# ML estimates for known or invented materials

At the ML-r2SCAN level, amorphous SiO2/HfO2 with an oxide layer of 50% Ag and 50% Ta, at 3.6×10¹⁴ cations/cm² (remark: a learned potential made the glass; this method failed a lab check; the HfO2 is largely crystalline) shows a ΔV_th of -0.670 V. According to ML-r2SCAN, InBi3O6 (space group Ia-3) has a shear modulus G of 33.3 GPa.